Learned estimates of DFT results for possibly hypothetical materials (not calculations):

Calculations on Ca$_3$Sc$_3$Mn$_5$V intermetallic in P-43m with ML-r2SCAN meta-GGA yield a resistivity times mean free path of 30.3 ×10⁻¹⁶ Ω m².
With ML-r2SCAN meta-GGA, we obtain for Sc$_2$Ni$_3$Al$_9$ intermetallic in Cmcm a resistivity times mean free path of 29.7 ×10⁻¹⁶ Ω m².